Properties predicted by machine learning for possibly hypothetical materials

Within ML-r2SCAN, a (114) slab of Co1 Pb6 Pd2 Sr4 (I4_1/amd) is found to have a WF of 3.37 eV. Ca3 Co12 Ge14 In2 Y8 (Imm2) was studied in ML-r2SCAN, where its intraband plasma frequency equals 1.65 eV. Within ML-r2SCAN, P8 W7 (Cmmm) is found to have a K0 of 208 GPa. Within ML-r2SCAN+rVV10, Te/Sr site exchange in Ba1 O1 Sr3 Te3 (P4/nmm) (charge: 0) is found to have a swap energy ΔE_swap for two nearby atoms of 6.92 eV. The (0001) surface of Ba3UHf2O9 (P-3m1) (from the bulk band edges) was studied in ML-HSE06, where its VBM depth below vacuum equals 3.28 eV. Pd4 Si1 Sr1 (P6/mmm) was studied in ML-r2SCAN, where its intraband plasma frequency equals 4.31 eV. Bi2 Ir3 Te1 (Cmcm) was studied in ML-r2SCAN, where its K0 equals 141 GPa. Within ML-r2SCAN with HSE06's shift, glassy (HfO2)0.553(Al2O3)0.176(WO3)0.271 (remark: a learned potential made the glass; this method failed a lab check) is found to have an estimated E_Tauc of 4.22 eV. Within ML-r2SCAN, the (010) surface of Mg3BaO4 (Cm) (from the bulk band edges) is found to have a VBM depth below vacuum of 4.45 eV. Ca2 La1 N4 Ta1 (Pmn2_1) was studied in ML-r2SCAN, where its formation energy equals -1.48 eV atom⁻¹. Ca1 Mg6 Pd2 Pr1 Zn4 (I4/mmm) was studied in ML-r2SCAN, where its electrical resistivity at 300 K equals 21.7 uOhm cm. glassy Si0.96B0.04O1.51N0.31 was studied in ML-r2SCAN+rVV10 (remark: a learned potential made the glass), where its E_form equals -2.55 eV atom⁻¹.